# ML estimates for real and hypothetical materials

| crystal | symmetry | theory | remark | result |
|---|---|---|---|---|
| HfBaSBr4 | Pbcm | ML-r2SCAN+U and HSE06 | - | clamped-ion dielectric permittivity ε(∞) 4.0 |
| GaAs0.875Sb0.125/In0.9375Ga0.0625As0.3125P0.6875 on InP(001) | - | ML-HSE06+SOC | this method failed a lab check | conduction band offset E_c(In0.9375Ga0.0625As0.3125P0.6875) − E_c(GaAs0.875Sb0.125) 0.0 eV |
| Au(110)/ML SnSe2 contact | - | ML-r2SCAN+rVV10 with HSE06 band edges | this method failed a lab check | Φ_Bn 0.0 eV |
| SnO2(110)–Zn(0001) interface | - | ML-r2SCAN+rVV10 with HSE06 band edges | - | Φ_Bn -0.4 eV |
| amorphous Ta63Bi29Ti8 oxide | - | ML-r2SCAN | a learned potential made the glass | total dielectric constant (electronic + ionic) 23 |
| Al0.54Y0.46O0.629N0.581 glass | - | ML-r2SCAN with HSE06's shift | a learned potential made the glass; this method failed a lab check | predicted optical gap E_opt from Tauc extrapolation 3.8 eV |
| K2RbH3 | Immm | ML-r2SCAN | - | hole effective mass m_p* 1.6 m_e |
| SbMn/a-Al2O3 interface | - | ML-r2SCAN | a learned potential made the glass | unrelaxed work of separation 0.2 J/m² |
| 89ZnO–11GeO2 glass (mol%) | - | ML-r2SCAN | a learned potential made the glass | total dielectric constant (electronic + ionic) 12 |
| Pt3OsHf2 | P6_3/mmc | ML-r2SCAN+rVV10 | - | B_0 256 GPa |
| Li2FeAlTe4 | I-4 | ML-r2SCAN+rVV10 | - | CBM effective mass 5 m_e |
| PuBr3-type DyCl3(010) grown on tetragonal CuInS2(110), coincidence cell 2 | - | ML-r2SCAN+rVV10 with HSE06 band edges | 4f levels left out | valence band offset E_v(DyCl3) − E_v(CuInS2) -2.7 eV |